| crystal | space group | method | DOS at E_F with SOC [per eV per atom] |
|---|---|---|---|
| monoclinic Au2CdSn | P2_1/m | ML-DFT-r2SCAN | 0.333 |
| rhombohedral TlLa4Y3Se8 | R-3m | ML-r2SCAN+rVV10 | 0.418 |